# Neural-network predictions for known or invented materials

SrNb₄VO₁₂ [P1]
functional: ML-r2SCAN+U
estimated band-gap deformation potential dE_g/d ln V: 2.48 eV

praseodymium orthoaluminate [Pnma]
functional: ML-r2SCAN meta-GGA
remark: 4f levels left out
estimated band-gap deformation potential dE_g/d ln V: 0.45 eV

strontium dichloride [Fm3̄m]
functional: ML-r2SCAN meta-GGA
estimated band-gap deformation potential dE_g/d ln V: -0.52 eV

Ni3VO5 [P21/m]
functional: ML-r2SCAN+U
estimated band-gap deformation potential dE_g/d ln V: 1.46 eV

RbNiAuO6 [C2/c]
functional: ML-r2SCAN meta-GGA
estimated band-gap deformation potential dE_g/d ln V: -0.25 eV

Lu₆Mn₄MoIrO₁₈ [P3̄1c]
functional: ML-r2SCAN+U
estimated band-gap deformation potential dE_g/d ln V: 3.38 eV

BeSiAsN [I212121]
functional: ML-r2SCAN meta-GGA
estimated band-gap deformation potential dE_g/d ln V: 2.16 eV

Sr₂CrAlO₅ [Fmmm]
functional: ML-r2SCAN+U
estimated band-gap deformation potential dE_g/d ln V: -0.37 eV

HgAsP [R3m]
functional: ML-r2SCAN+rVV10
estimated band-gap deformation potential dE_g/d ln V: 5.84 eV

SrMn₂Sb₂ [P3̄m1]
functional: ML-r2SCAN+rVV10
estimated band-gap deformation potential dE_g/d ln V: 2.23 eV

FrMnBr₃ [R3m]
functional: ML-r2SCAN+rVV10
estimated band-gap deformation potential dE_g/d ln V: 1.03 eV

Cu₄HfTe₄ [Cmcm]
functional: ML-r2SCAN meta-GGA
estimated band-gap deformation potential dE_g/d ln V: 2.22 eV

Sr₂TaNiO₆ [I4/m]
functional: ML-r2SCAN+U
estimated band-gap deformation potential dE_g/d ln V: -0.54 eV

MgGeS2 [P-42m]
functional: ML-r2SCAN meta-GGA
estimated band-gap deformation potential dE_g/d ln V: 2.88 eV

RbCoInF₆ [P3̄1c]
functional: ML-r2SCAN+U
estimated band-gap deformation potential dE_g/d ln V: 0.34 eV

Ge₈H₄CoN₂O₄ [P1̄]
functional: ML-r2SCAN+rVV10
estimated band-gap deformation potential dE_g/d ln V: 1.85 eV